## F6 Sc1 Y1 [Fm-3m]
ML-PBE0 results
predicted Eg: 10.14 eV

## As1 Br3 F2 [P63/m]
ML-HSE results
predicted Eg: 2.95 eV

## Al2 Cl1 Ga1 Ni3 [Im-3m]
ML-HSE results
predicted Eg: 0.00 eV

## Cs2Zr4O9 [C2/m]
ML-HSE results
predicted Eg: 5.52 eV

## O3 Rb2 Se1 [C2/m]
ML-G0W0 with spin-orbit coupling results
predicted Eg: 7.18 eV

## In1 P2 S7 Tl1 [C2]
ML-HSE results
predicted Eg: 2.96 eV

## Mn2 Te4 V1 [P-1]
ML-HSE06+D3 results
predicted Eg: 0.00 eV

## Ag1 As2 Cu1 Se4 [C2/c]
ML-HSE06 with spin-orbit coupling results
predicted Eg: 1.01 eV

## SrMg2Ga2N4 [Cm]
ML-HSE results
predicted Eg: 2.98 eV

## Br1 F1 Tl1 [Pm]
ML-GW (G0W0@r2SCAN) results
predicted Eg: 3.37 eV

## Al3 C3 La1 [P63/mmc]
ML-HSE results
predicted Eg: 0.39 eV

## Cu2 La1 O16 S4 Sc1 [P1]
ML-HSE results
predicted Eg: 3.90 eV

## Cu1 K2 S4 Ta1 [Cc]
ML-HSE results
predicted Eg: 3.30 eV

## P2 Sr3 [I-42d]
ML-HSE results
predicted Eg: 1.79 eV

## MgSiF6 [P2]
ML-HSE results
predicted Eg: 10.18 eV

## Dy2 Eu4 Fe3 N9 [R3c]
ML-QSGW results
remark: 4f levels left out
predicted Eg: 1.38 eV

## Ge16H9ClF3N3O2 [Pc]
ML-HSE results
predicted Eg: 1.69 eV

## In4 S9 Sc2 [P63/mcm]
ML-HSE results
predicted Eg: 2.26 eV

## MnSn2SbO8 [Cmmm]
ML-HSE results
predicted Eg: 2.52 eV

## Na3Li14V10Ru7O36 [Cm]
ML-HSE results
predicted Eg: 1.12 eV

## C1 F1 O3 Tl3 [P63/m]
ML-HSE results
predicted Eg: 3.71 eV

## Hf1 Rb2 Se4 Sn1 [C2/c]
ML-HSE results
predicted Eg: 1.79 eV

## Ge2 O6 Si1 [C2/c]
ML-DD-RSH-CAM with spin-orbit coupling results
predicted Eg: 8.88 eV

## Hg3SeTe2 [Cc]
ML-GW (G0W0@HSE06) results
predicted Eg: 0.12 eV

## Co1 Na10 O15 Sb2 Sc2 [P21/c]
ML-HSE results
predicted Eg: 2.85 eV

## Ca2 Cl5 Cs1 [P-1]
ML-G0W0 with spin-orbit coupling results
predicted Eg: 8.39 eV

## FrBiCdBr6 [P312]
ML-HSE results
predicted Eg: 4.15 eV

## CoSnNbO6 [P42nm]
ML-HSE results
predicted Eg: 3.06 eV

## AcBiS3 [P21/c]
ML-HSE results
predicted Eg: 2.30 eV

## Au2 Ca1 O4 [I41/amd]
ML-HSE results
predicted Eg: 3.09 eV

## Tl2Bi3SbSe7 [F222]
ML-HSE06 with spin-orbit coupling results
predicted Eg: 0.33 eV

## Au4 La2 Sc1 [I4/mmm]
ML-HSE results
predicted Eg: 0.00 eV